Machine-learning estimates, not calculations

surrogate HSE06 gives interstitial Be next to interstitial F in h-BN [P63/mmc] a binding energy E_b for Beᵢ[+2] + Fᵢ[-1] → (Beᵢ–Fᵢ)[+1] (energy cost of separating the pair) of 3.34 eV.

surrogate HSE06 gives the nitrogen–calcium complex (Nᵢ–Ca(Hf)) in monoclinic hafnium oxide (remark: shallow levels aren't counted) a transition level (-1/-3) above E_v of 3.22 eV.

ML-predicted HSE06 predicts that Sc on Si's site next to Sn on C's site in 4H-SiC [P63mc] has a binding energy E_b for Sc(Si)[0] + Sn(C)[+2] → (Sc(Si)–Sn(C))[+2] (energy cost of separating the pair) of 1.42 eV.

surrogate HSE06 gives the beryllium–calcium complex (Beᵢ–Ca(In)) in bixbyite indium oxide a binding energy E_b for Ca(In)[-1] + Beᵢ[+2] → (Ca(In)–Beᵢ)[+1] (energy cost of separating the pair) of 1.25 eV.

ML-predicted HSE06 gives a vacancy of O next to interstitial Li in alpha-quartz SiO2 [P3221] a binding energy E_b for E_F = E_v + E_g/2 (energy cost of separating the pair) of -0.11 eV.

ML-predicted r2SCAN predicts that Hᵢ diffusion in rutile germanium dioxide [P4₂/mnm, tetragonal] (singly negative) has a migration barrier of 0.68 eV.

estimated HSE06 predicts that the vacancy–iron complex (V(O)–Fe(Al)) in alpha-alumina (remark: shallow levels aren't counted) has a double donor level (+2/+1) above E_v of 2.54 eV.

surrogate HSE06 gives the chromium–titanium complex (Crᵢ–Ti(Zr)) in zircon (ZrSiO₄) (remark: shallow levels aren't counted) a double donor level (+2/+1) above E_v of 2.77 eV.

ML-estimated HSE06 predicts that Znᵢ diffusion in wurtzite gallium nitride [P6₃mc, hexagonal] (net charge 0) has a migration barrier of 0.87 eV.

ML-HSE06 gives F on O's site next to interstitial Co in anatase TiO2 [I41/amd] (remark: shallow levels aren't counted) a triple donor level (+3/+2) below E_c of 1.03 eV.

estimated HSE06 predicts that vanadium at an interstitial site adjacent to substitutional lithium in diamond (carbon) (remark: shallow levels aren't counted) has a double acceptor level (-1/-2) above E_v of 4.14 eV.

ML-predicted r2SCAN gives F migration by the vacancy mechanism in ZnTe [F-43m] (zinc-blende, on Te's site, paired with a vacancy of Te, charge +3) a migration barrier of 1.47 eV.